# Surrogate-model predictions for possibly hypothetical materials (not simulated directly)

| formula | space group | method | enthalpy of formation [eV atom⁻¹] |
|---|---|---|---|
| ordered Mg₀.₇₅Hg₀.₂₅Se | P4̄3m, no. 215 | ML-r²SCANh | -1.20 |
| Y₈Ag₂In | Cm, no. 8 | ML-r²SCAN | -0.20 |
| K2MnNb4O12 | P21/c | ML-r²SCAN+U | -2.81 |
| Zr2NbSn | P4/mmm | ML-r²SCAN | -0.33 |
| Ca2ZnN | P-3 | ML-r²SCAN | -0.68 |
| Zn₃Cd₃In₂Te₅S₄ | P3̄m1, no. 164 | ML-r²SCAN+D4 | -0.60 |
| Al₂BiSb | Pmc2₁, no. 26 | ML-r²SCANh | -0.15 |
| Eu₂NBi | R3, no. 146 | ML-r²SCAN+rVV10 | -1.06 |
| KGdBeFeB₅O₁₂ | Pma2, no. 28 | ML-r²SCAN | -2.71 |
| CuGe₂Se₄ | P4̄2m, no. 111 | ML-r²SCAN+rVV10 | -0.19 |
| La₅RuIn₂ | Pbam, no. 55 | ML-r²SCAN | -0.48 |
| SeAu₅ | P3̄1m, no. 162 | ML-r²SCAN | 0.10 |
| CoCrSe2 | P-4m2 | ML-r²SCAN | -0.46 |
| RbBa12Ga17Ag3Au8 | P-3m1 | ML-r²SCAN | -0.56 |
| LaBi2Te4I | P63/mmc | ML-r²SCAN | -0.82 |
| Li₅Sc₅Ni₃Sn₅Pt₂ | R3, no. 146 | ML-r²SCAN | -0.74 |
| BaAg₂Au₂ | I4/mmm, no. 139 | ML-r²SCAN+D4 | -0.39 |
| ZnGa₄Sb₄O | Imma, no. 74 | ML-rev-vdW-DF2 | -0.28 |
| Mn₆NiPt | P4/mmm, no. 123 | ML-r²SCAN | -0.30 |
| Zr₁₁RuN₁₆ | P2, no. 3 | ML-r²SCANh | -1.60 |
| Sr₃FeScO₆ | R3̄c, no. 167 | ML-r²SCAN+U | -3.05 |
| NaRh2Au2In7 | Cmm2 | ML-r²SCAN | -0.34 |
| Li₃Rh₂Bi₂ | R3m, no. 160 | ML-r²SCAN | -0.38 |
| Zn₄GaSi₃ | I4̄m2, no. 119 | ML-r²SCAN+rVV10 | 0.15 |